Estimates for ideal, clean interfaces

When I41/a BaMoO4(101) on P-3m1 SrZn2As2(0001) is calculated with surrogate r2SCAN+rVV10, the work of separation per unit area is 0.58 J/m².
When Fm-3m Ag(100) grown on Pm-3m MgAu(100) is calculated with surrogate r2SCAN+rVV10, the work of separation per unit area is 2.08 J/m².
We ran surrogate r2SCAN+rVV10 on Fm-3m Pt(111) grown on F-43m GaAs(110) (remark: this method failed a lab check: work of separation) and found that its work of separation per unit area is 2.57 J/m².
We ran surrogate r2SCAN+rVV10 on Fm-3m Cu(100) grown on Fm-3m SrF2(110) (remark: this method failed a lab check: work of separation) and found that its work of separation per unit area is 0.46 J/m².
When P4/mmm BaNb4O6(001) grown on I4/mmm Ba4Sb2O(001) is calculated with surrogate r2SCAN+rVV10 (remark: this method failed a lab check: work of separation), the work of separation per unit area is 0.92 J/m².
We ran surrogate r2SCAN+rVV10 on P-3m1 La2O2S(01-11) grown on P4/nmm SrTiN2(001) and found that its work of separation per unit area is 0.96 J/m².
We ran surrogate r2SCAN+rVV10 on Pd(001) deposited on Al-terminated V2AlC(0001) (remark: this method has passed no lab check, and failed one on pairs that react) and found that its interface separation energy is 4.9 J/m².
We ran surrogate r2SCAN+rVV10 on Fm-3m Pt(111) grown on I41/amd YSi2(001) and found that its work of separation per unit area is 4.05 J/m².
When F-43m ZnS(100) grown on F-43m BeS(100) is calculated with surrogate r2SCAN+rVV10, the work of separation per unit area is 1.11 J/m².
We ran surrogate r2SCAN+rVV10 on Fd-3m Ge(110) grown on P63/mmc K3Bi(10-10) and found that its work of separation per unit area is 0.87 J/m².
When Fd-3m C(100) grown on I4/mmm Bi2O2Te(103) is calculated with surrogate r2SCAN+rVV10, the work of separation per unit area is 2.09 J/m².
When P63/mmc Ta4AlC3(0001) on Fm-3m SrO(100) is calculated with surrogate r2SCAN+rVV10 (remark: this method failed a lab check: work of separation), the work of separation per unit area is 1.04 J/m².
We ran surrogate r2SCAN+rVV10 on Fd-3m ZrMo2(110) grown on Fm-3m GeTe(110) (remark: this method failed a lab check: work of separation) and found that its work of separation per unit area is 3.2 J/m².
When P21212 Pd7Se4(110) on Im-3m Nb(110) is calculated with surrogate r2SCAN+rVV10, the work of separation per unit area is 3.94 J/m².
We ran surrogate r2SCAN+rVV10 on Fd-3m YRh2(100) grown on R-3m Sb2Te3(0001) (remark: this method failed a lab check: work of separation) and found that its work of separation per unit area is 2.27 J/m².
We ran surrogate r2SCAN+rVV10 on I-42d AgAlTe2(101) on R-3m KErTe2(0001) and found that its work of separation per unit area is 0.27 J/m².
When I4/mmm Pt2Si(112) on Pmmn Cu3Sn(001) is calculated with surrogate r2SCAN+rVV10, the work of separation per unit area is 2.18 J/m².
We ran surrogate r2SCAN+rVV10 on Im-3m Nb(110) grown on P-3m1 MgBr2(0001) (remark: this method failed a lab check: work of separation) and found that its work of separation per unit area is 0.31 J/m².
When Fd-3m LiGa(110) grown on Pa-3 PdAs2(110) is calculated with surrogate r2SCAN+rVV10, the work of separation per unit area is 1.65 J/m².
We ran surrogate r2SCAN+rVV10 on I4/mmm La2BiO2(101) grown on P4/mmm FePd(101) and found that its work of separation per unit area is 1.81 J/m².
When P-3m1 TiSe2(0001) grown on Pm-3m NdCd(111) is calculated with surrogate r2SCAN+rVV10, the work of separation per unit area is 1.85 J/m².
We ran surrogate r2SCAN+rVV10 on Pnma SrY2O4(001) grown on F-43m InAs(110) and found that its work of separation per unit area is 0.67 J/m².
When Pm-3m LaZn(110) on P-4m2 InGaSb2(001) [zincblende (100)] is calculated with surrogate r2SCAN+rVV10 (remark: this method failed a lab check: work of separation), the work of separation per unit area is 1.69 J/m².
When Cmcm TaB(010) grown on R-3m Ba3Nb2O8(01-12) is calculated with surrogate r2SCAN+rVV10 (remark: this method failed a lab check: work of separation), the work of separation per unit area is 1.78 J/m².
We ran surrogate r2SCAN+rVV10 on P6/mmm ZrB2(10-11) grown on P6/mmm SrPd5(0001) and found that its work of separation per unit area is 4.02 J/m².
We ran surrogate r2SCAN+rVV10 on P63/mcm Zr5Si3(0001) grown on R-3m TlBiS2(0001) (remark: this method failed a lab check: work of separation) and found that its work of separation per unit area is 1.49 J/m².
When Im-3m Fe(110) on Fm-3m Rb2SnCl6(110) is calculated with surrogate r2SCAN+rVV10 (remark: this method failed a lab check: work of separation), the work of separation per unit area is 0.97 J/m².
We ran surrogate r2SCAN+rVV10 on Ni(001) deposited on Si-terminated RuSi(111) (remark: this method has passed no lab check, and failed one on pairs that react) and found that its interface separation energy is 4.21 J/m².
When Fm-3m Cu(100) on Fm-3m Pt(111) is calculated with surrogate r2SCAN+rVV10, the work of separation per unit area is 4.3 J/m².
When Pnma PdGe(011) grown on P63/mmc Ti2GaC(0001) is calculated with surrogate r2SCAN+rVV10, the work of separation per unit area is 3.65 J/m².
When P4/mmm MnIr(112) grown on I4/mcm W2B(001) is calculated with surrogate r2SCAN+rVV10, the work of separation per unit area is 5.14 J/m².
We ran surrogate r2SCAN+rVV10 on Fm-3m Ir(111) grown on I4/m Ta4N5(001) and found that its work of separation per unit area is 3.42 J/m².